Compound; Symmetry; Case; Functional; Remark; Result
Al3ZnFe4; Im-3m; (310) surface; ML-r2SCAN; -; surface energy 1.89 J/m2
ThCr2Si2-type Ir2YSi2; -; -; ML-PBEsol + spin-orbit coupling; -; phonon-limited resistivity at 300 K 18.5 μΩ cm
Cr2InNa3O6; C2/m; -; ML-r²SCAN+U; without LO-TO splitting; top optical phonon 584 cm-1
GaSb(110)/Ni interface; -; -; ML-r2SCAN; -; interface energy 0.67 J/m²
GaZnAu2; C2/c; -; ML-r2SCAN; -; energy of formation -0.16 eV/atom
Sr3BeO4; Pbcm; -; ML-r²SCAN+rVV10; -; predicted band gap 3.97 eV
Ni5MgCa2O15; Aea2; -; ML-r²SCAN, quasi-harmonic to first order; -; mean linear thermal expansion at 300 K by r2SCAN 7.5 10⁻⁶/K
LaSn3(110) deposited on RuGe(100); -; -; ML-r²SCAN+rVV10 with HSE06 band edges; this method failed a lab check; electron barrier 0.28 eV